Surrogate-model predictions

monoclinic HfO2 (P21/c), B on Hf's site next to interstitial O by estimated hybrid DFT (HSE06) → binding energy Eb for Fermi level in the middle of the gap (isolated defects minus complex) 0.45 eV
4H-SiC (P63mc), interstitial H next to interstitial vanadium (V, which isn't a vacancy) by surrogate hybrid DFT (HSE06) (remark: shallow levels aren't counted) → (0/+) thermodynamic transition level above the valence band edge 2.09 eV